Estimates for ideal, clean interfaces

Fm-3m HfN(100)/P2_12_12_1 Rb2S5(001) by ML-r2SCAN+rVV10 (remark: this method failed a lab check: work of separation) → work of separation 2.17 J/m²
Pnma Pd3B(010)/C2/m TaSb2(10-1) by ML-r2SCAN+rVV10 → work of separation 2.31 J/m²
P6_3/mmc V2GaC(0001)/R-3c InF3(10-14) by ML-r2SCAN+rVV10 (remark: this method failed a lab check: work of separation) → work of separation 2.81 J/m²
Pm-3n W(100)/R-3m CaCN2(01-12) by ML-r2SCAN+rVV10 (remark: this method failed a lab check: work of separation) → work of separation 1.43 J/m²